Surrogate-model predictions

Crystal; Method; Remark; Result
hexagonal SrAg5(0001) on rhombohedral UO2F2(0001); ML-r²SCAN+rVV10; this method failed a lab check: work of separation; work per unit area to separate the interface into two free surfaces 1.2 J m-2
orthorhombic Mo2C(101) on orthorhombic CaSO4(100); ML-r²SCAN+rVV10; this method failed a lab check: work of separation; work per unit area to separate the interface into two free surfaces 0.93 J m-2
cubic CoAl(100) on orthorhombic PdSi(011); ML-r²SCAN+rVV10; -; work per unit area to separate the interface into two free surfaces 4.57 J m-2
tetragonal TiSb2(101) on β-Ag2MoO4(110); ML-r²SCAN+rVV10; this method failed a lab check: work of separation; work per unit area to separate the interface into two free surfaces 1.56 J m-2
CsCl-type HoHg(110) on orthorhombic ZrGe2(021); ML-r²SCAN+rVV10; -; work per unit area to separate the interface into two free surfaces 2.09 J m-2
rock-salt InTe(100) on hexagonal NbSe2(0001); ML-r²SCAN+rVV10; -; work per unit area to separate the interface into two free surfaces 0.5 J m-2
hexagonal WN(10-10) on tetragonal Ca2ZnN2(001); ML-r²SCAN+rVV10; this method failed a lab check: work of separation; work per unit area to separate the interface into two free surfaces 0.96 J m-2
MoB(110) (α-MoB type)/Pb(001) interface; ML-r²SCAN+rVV10; this method has passed no lab check, and failed one on pairs that react; reversible work per unit area to separate the interface into two free surfaces 1.63 J m-2
tetragonal NbTe4(100) on monoclinic Pt5Se4(001); ML-r²SCAN+rVV10; -; work per unit area to separate the interface into two free surfaces 0.73 J m-2
hexagonal NbAu2(10-10) on cubic HfN(100); ML-r²SCAN+rVV10; -; work per unit area to separate the interface into two free surfaces 2.84 J m-2
fcc Ni(110) on tetragonal Ta2Si(101); ML-r²SCAN+rVV10; -; work per unit area to separate the interface into two free surfaces 4.6 J m-2
C15 ScNi2(100) on tetragonal Ta2Si(101); ML-r²SCAN+rVV10; -; work per unit area to separate the interface into two free surfaces 4.07 J m-2